Estimated by a model fitted to DFT

A-type La2O3, interstitial Li atom paired with Y occupying one La site at nearest-neighbour distance | ML-predicted HSE06 | complex binding energy, Y_La(0) + Li_i(-1) → Y_La–Li_i(-1) 0.22 eV
Hf0.5Zr0.5O2 in hafnia's polar orthorhombic form, with Hf and Zr in alternate (001) planes, La in place of one Hf atom next to Sr in place of one Zr atom | estimated HSE06 | binding energy (positive if they attract) (La_Hf(-1) + Sr_Zr(-2) → La_Hf–Sr_Zr(-3)) -0.21 eV
4H-SiC [P63mc], nearest-neighbour pair of H at an interstitial site and the K interstitial | ML-predicted HSE06 | E_B (neutral) 2.83 eV
sinoite (Si2N2O), nearest-neighbor pair of Y replacing a Si atom and a C_N substitution | ML-HSE06 | binding energy in the neutral charge state 0.54 eV
wurtzite AlN, Al monovacancy adjacent to a single Fe atom replacing Al | ML-HSE06 | fixed-charge binding energy (q = 0) 0.27 eV
zinc-blende InP [F-43m], Ga at a site normally held by P adjacent to Cl at an interstitial site | surrogate HSE06 | energy gain upon Ga_P(-1) + Cl_i(0) → Ga_P–Cl_i(-1) 1.1 eV
monoclinic HfO2 [P21/c], F at a site normally held by O adjacent to As occupying one O site | ML-predicted HSE06 | binding energy (positive if they attract) (As_O(+1) + F_O(+1) → As_O–F_O(+2)) 0.17 eV
zinc-blende GaAs, Sr substituting for Ga next to an extra, interstitial C atom | surrogate HSE06 | binding energy with pair and constituents neutral 1.01 eV
alpha-quartz GeO2 [P3121], vacancy left by a missing O atom and La occupying one Ge site side by side | ML-estimated HSE06 | pair binding energy for a Fermi level at the host's own trapped hole's level 0.49 eV
wurtzite BeO [P63mc], complex of Ca at a site normally held by Be and one C atom in an interstitial position at nearest-neighbour separation | surrogate HSE06 | complex binding energy, Ca_Be(0) + C_i(+4) → Ca_Be–C_i(+4) 0.47 eV
InGaZnO4 [P2/m], single Be atom replacing In as a nearest neighbour of one O atom in an interstitial position, an ordered alloy | surrogate HSE06 | complex binding energy with E_F at the conduction band's bottom 0.25 eV
bixbyite In2O3, substitutional Cd on the In site with one Al atom in place of a host In atom as its nearest neighbour | estimated HSE06 | complex binding energy, Al_In(0) + Cd_In(-1) → Al_In–Cd_In(-1) 0.06 eV
C-type Sc2O3, Lu substituting for Sc next to a Ta_Sc substitution | ML-predicted HSE06 | binding energy for all-neutral constituents 0.15 eV
rhombohedral perovskite LaAlO3, F atom at an interstitial site beside P in place of one La atom | ML-predicted HSE06 | binding energy for P_La(-3) + F_i(-1) → P_La–F_i(-4) 0.09 eV
h-BN [P63/mmc], first-neighbour pair formed by Ba at a site normally held by B and interstitial Ni | ML-predicted HSE06 | binding energy (positive if they attract) (between neutral defects) 2.8 eV
MgO [Fm-3m], Ga atom occupying an O site next to substitutional Li on the Mg sublattice | estimated HSE06 | binding energy (positive if they attract) (between neutral defects) 3.93 eV
cubic Y2O3 [Ia-3], single Sr atom replacing Y directly beside Mo substituting for Y | surrogate HSE06 | reaction energy gain for Mo_Y(+1) + Sr_Y(-1) → Mo_Y–Sr_Y(0) 0.45 eV
monoclinic ZrO2, complex of germanium at a zirconium site and silicon in place of one zirconium atom | ML-HSE06 | binding energy with the Fermi level at the conduction band's bottom -0.24 eV
ceria (CeO2), complex of substitutional carbon on the oxygen sublattice and germanium at a cerium site | surrogate HSE06 | binding energy in the neutral charge state 1.8 eV
C [Fd-3m], Ge_C-Li_i complex | surrogate HSE06 | complex binding energy, Ge_C(0) + Li_i(-1) → Ge_C–Li_i(-1) 1.48 eV
rutile TiO2 [P42/mnm], Si on Ti's site next to Y on Ti's site | ML-predicted HSE06 | binding energy (positive if they attract) (Si_Ti(0) + Y_Ti(-1) → Si_Ti–Y_Ti(-1)) 0.13 eV
wurtzite GaN [P63mc], complex of Fe at a Ga site and a C interstitial | ML-estimated HSE06 | binding energy (positive if they attract) (Fe_Ga(0) + C_i(0) → Fe_Ga–C_i(0)) 0.96 eV
silicon, Sc_Si-Sn_Si complex | estimated HSE06 | binding energy associated with Sc_Si(0) + Sn_Si(0) → Sc_Si–Sn_Si(0) 0.25 eV
β-Ga2O3, substitutional N on the O site paired with one O atom in an interstitial position at nearest-neighbour distance | ML-HSE06 | binding energy of the neutral pair 0.65 eV